ML estimates for possibly hypothetical materials (not first-principles results).

| compound | space group | functional | phonon-limited resistivity at 300 K [μΩ cm] |
|---|---|---|---|
| ZrScZn3 | Cmcm | ML-r²SCAN | 52 |
| ErScAl | I4/mmm | ML-r²SCAN | 71 |
| YP2 | Pnma | ML-r²SCAN | 60 |
| Fe15Co2Te | P3m1 | ML-r²SCAN | 27.4 |
| Sr3Pd2P3 | Cmcm | ML-r²SCAN | 58 |
| SrIr3Sn2 | P6/mmm | ML-PBEsol + SOC | 22.5 |
| La3Co4Ga2 | C2/m | ML-r²SCAN | 137 |
| Ti5Cd4C3 | R-3m | ML-GGA-PBEsol | 14.7 |
| Hg2Hf2Zr2N3 | P-3m1 | ML-r²SCAN | 32.4 |
| PtAgIn4 | P4/mmm | ML-r²SCAN | 7.3 |
| Sr2HfTaO6 | Fm-3m | ML-GGA-PBEsol | 19.3 |
| Ca2C | P42/mnm | ML-r²SCAN | 27.8 |
| HfNbSb2 | P4/nmm | ML-r²SCAN | 26.9 |
| CoNiAl4 | I4/mmm | ML-r²SCAN | 9.4 |
| TiFeB | P-62m | ML-r²SCAN | 41.8 |
| Ba3Ca3Cd2O2 | Pmmm | ML-r²SCAN | 65 |
| Ba3Ag4Al4 | I-43m | ML-r²SCAN | 83 |
| NdNiSiN | I-42m | ML-r²SCAN | 28.7 |
| SrNi2Ga3 | Cmcm | ML-PBEsol + SOC | 28.2 |
| Sc2B3C3 | P63/mcm | ML-r²SCAN | 21.6 |
| Dy2IrPt | Fm-3m | ML-r²SCAN | 9.2 |
| Li3AgPt12O24 | Cm | ML-GGA-PBEsol | 48 |
| Rh3In | Pm-3m | ML-GGA-PBEsol | 20.8 |
| Mg3ScAl21Zn5Ir24 | P-42m | ML-r²SCAN | 6.7 |